Estimates, from a fitted model

SrH$_6$COF$_3$ has an ML-estimated photoelectric threshold of 7.32 eV.